Learned estimates of DFT results (not first-principles results)

| compound | symmetry | functional | shear elastic modulus [GPa] |
|---|---|---|---|
| hexagonal Zn<sub>3</sub>NiTa<sub>2</sub> | P6<sub>3</sub>mc, no. 186 | ML-r2SCAN | 96 |